Formula	Space group	Case	Theory	Result
Mg-Zn-In-Ni compound Mg3Zn2In4Ni3	No. 59	-	ML-r²SCAN	Im ε_inter at ħω = 1.5 eV 21.0
CaNiAg3Sn6Sb10	No. 6	-	ML-r²SCAN	spin polarization of the density of states at the Fermi level 1 %
LiC3O3N3H3Br	No. 160	-	ML-r²SCAN+rVV10	ab-plane hole mass 4.8 m_0
ordered FeGa1.5Al2.5	No. 123	-	ML-r²SCAN	stiffness coefficient c44 60.3 GPa
La-Mg-Sn-Al compound LaMgSn2Al2	No. 164	-	ML-r²SCAN	lowest bare plasma energy over all polarisations 3.54 eV
TlU(CO3)2	C2/c	-	ML-r²SCAN shifted to the HSE06 gap	theoretical maximum power conversion efficiency of a 0.5 μm thick solar cell from direct absorption 0.4 %
Ir-Zn compound IrZn4	No. 229	-	ML-r²SCAN	root-mean-square Fermi velocity 5.62 ×10⁵ m/s
Ba3MgTa2Te9	P-3m1	-	ML-r²SCAN with spin–orbit coupling	linear spin-splitting coefficient of the conduction band 0.0000 eV Å
barium copper technetium oxide BaCu3Tc4O12	No. 2	-	ML-r²SCAN+U	magnetization M 0.001 μB/atom
Ca4Ta6ON12(100) surface	No. 217	from the bulk band edges	ML-HSE	electron affinity 2.17 eV
Sc10Be2In10Cu3	P4/mbm	-	ML-r²SCAN	Im ε_inter at ħω = 0.5 eV 61
Al-Zn compound AlZn	No. 123	-	ML-r²SCAN	N(EF) 0.316 per eV per atom
Mo6Br3ON2	No. 12	-	ML-r²SCAN	unscreened intraband plasma energy 2.00 eV
Pb3O4(100) (Pbam) with an OsAl2(001) (I4/mmm) overlayer	-	-	ML-r²SCAN+rVV10	dipole-induced potential shift at the interface -1.49 eV
TiOI2	I41	-	ML-r²SCAN shifted to the HSE06 gap	refractive index for 589 nm light polarised normal to the c axis 3.18
Sn2TeCl2	No. 166	-	ML-r²SCAN+rVV10	E_CB2 − E_CB1 0.64 eV